Calculated results with some random noise added

Task: estimate the approximate HSE06 result for a complex of Mg in place of one Zr atom and a Mg atom occupying a Zr site in monoclinic ZrO2 (remark: the host may rearrange around Mg_Zr–Mg_Zr(0); the host may rearrange around Mg_Zr–Mg_Zr(-1)).
Answer: thermodynamic charge transition level (0/-1) from the valence band 1.71 eV

Q: What does approximate HSE06 give for substitutional F on the C site paired with Mg at a site normally held by Si at nearest-neighbour distance in 4H-SiC?
A: The binding energy (positive if they attract) (F_C(+1) + Mg_Si(-2) → F_C–Mg_Si(-1)) is 2.72 eV.

Q: What does approximate HSE06 give for N on Si's site next to interstitial H in diamond cubic Si?
A: The binding energy (positive if they attract) (between neutral defects) is 1.96 eV.

Task: estimate the approximate HSE06 result for the 1NN complex of the Hf_Al substitutional defect with a single Hf atom replacing Al in w-AlN.
Answer: binding energy (positive if they attract) (Hf_Al(0) + Hf_Al(+1) → Hf_Al–Hf_Al(+1)) 0.58 eV